Rough figures, taken from calculations and perturbed at random

formula; space group; case; functional; remark; result
β-Si3N4; No. 176; nearest-neighbor Al_Si–C_Si pair; approximate HSE06; -; (-2/-3) CTL above the VBM 4.19 eV
4H-SiC; -; nearest-neighbor Mg_Si–C_i pair; approximate HSE06; Mg_Si–C_i can rearrange into a lower defect; (-1/-2) CTL above the VBM 2.24 eV
rhombohedral LaAlO3; -; nearest-neighbor Ca_La–Mg_Al pair; approximate HSE06; "the host may rearrange around Ca_La–Mg_Al(+2); the host may rearrange around Ca_La–Mg_Al(+1)"; (+2/+1) CTL above the VBM -0.12 eV
β-Ga2O3; -; nearest-neighbor Fe_Ga–H_i pair; approximate HSE06; -; (+1/0) CTL above the VBM 3.02 eV
InP; -; nearest-neighbor Be_In–P_In pair; approximate HSE06; -; (+1/0) CTL above the VBM 0.77 eV
ZnO; -; nearest-neighbor v_Zn–v_Zn pair; approximate HSE06; "the host may rearrange around v_Zn–v_Zn(0); the host may rearrange around v_Zn–v_Zn(-1)"; (0/-1) CTL above the VBM 1.31 eV
AlN; -; nearest-neighbor Ge_Al–v_N pair; approximate HSE06; -; (+1/0) CTL above the VBM 3.59 eV
corundum (Al2O3); -; nearest-neighbor O_i–O_i pair; approximate HSE06; O_i–O_i(-4) may not be converged; (-2/-4) CTL above the VBM 5.06 eV
polar orthorhombic HfO2; No. 29; nearest-neighbor F_O–v_Hf pair; approximate HSE06; "F_O–v_Hf(-5) may not be converged; F_O–v_Hf can rearrange into a lower defect"; (-3/-5) CTL above the VBM 5.83 eV
cubic diamond (C); -; nearest-neighbor N_C–O_C pair; approximate HSE06; -; (+1/0) CTL above the VBM 2.44 eV
cubic Y2O3; Ia-3; Hf on Y's site; approximate HSE06; -; (0/-1) CTL above the VBM 5.38 eV
GaN; -; nearest-neighbor Ca_Ga–Sc_Ga pair; approximate HSE06; -; (0/-1) CTL above the VBM 0.36 eV
quartz (SiO2); No. 154; nearest-neighbor C_O–v_O pair; approximate HSE06; "C_O–v_O(0) has rearranged away from the named sites; C_O–v_O(-1) has rearranged away from the named sites"; (0/-1) CTL above the VBM 4.51 eV
HfZrO4; Pc; Ti on Hf's site next to Y on Zr's site, an ordered alloy; approximate HSE06; -; (0/-1) CTL above the VBM -0.02 eV
zinc-blende SiGe; F-43m; Ga on Si's site next to interstitial F, an ordered alloy; approximate HSE06; "Ga_Si–F_i(0) can rearrange into a lower defect; Ga_Si–F_i can rearrange into a lower defect"; (0/-2) CTL above the VBM 0.57 eV
2H-WS2; No. 194; nearest-neighbor Cl_S–H_i pair; approximate HSE06; -; (0/-1) CTL above the VBM 0.76 eV